Surrogate-model predictions

* Pm-3n Mo3Ge(100) on F-43m LiZnN(100): surrogate r²SCAN+rVV10 (remark: this method failed a lab check: work of separation) work of separation 3.27 J/m²
* Nb4N5(100) grown on Ni2B(110): surrogate r²SCAN+rVV10 work of separation 3.69 J/m²
* Pnnm CuSe2(010) on Cmcm CaTi2O4(001): surrogate r²SCAN+rVV10 work of separation 1.54 J/m²
* NaLuS2(10-14) grown on Sc2Te3(001): surrogate r²SCAN+rVV10 work of separation 0.49 J/m²
* Ca3PN(100) grown on BiOI(001): surrogate r²SCAN+rVV10 work of separation 0.45 J/m²
* AuSn4(110) grown on Nb(100): surrogate r²SCAN+rVV10 work of separation 3.28 J/m²
* P42/n Nb3Si(100) on Fm-3m LuS(100): surrogate r²SCAN+rVV10 work of separation 2.43 J/m²
* Na2O(110) grown on CdF2(110): surrogate r²SCAN+rVV10 work of separation 1.92 J/m²
* Cmce CoGe2(110) on Fm-3m SnF3(110): surrogate r²SCAN+rVV10 (remark: this method failed a lab check: work of separation) work of separation 0.77 J/m²
* I4/mcm CoSn2(101) on Fm-3m ZrO2(111): surrogate r²SCAN+rVV10 (remark: this method failed a lab check: work of separation) work of separation 0.41 J/m²
* LuPd(100) grown on NbO(110): surrogate r²SCAN+rVV10 work of separation 2.73 J/m²
* NbB2(10-11) grown on InTe(111): surrogate r²SCAN+rVV10 work of separation 1.25 J/m²
* Ti3AlC(111) grown on YCu5(0001): surrogate r²SCAN+rVV10 work of separation 4.07 J/m²
* SrZn2P2(0001) grown on Bi2O2S(021): surrogate r²SCAN+rVV10 work of separation 0.72 J/m²
* InSe(0001) (P63/mmc) grown on SrZnO2(001): surrogate r²SCAN+rVV10 work of separation 0.45 J/m²
* I4/mmm TaNi2(112) on P63/mmc Pm(0001): surrogate r²SCAN+rVV10 work of separation 3.67 J/m²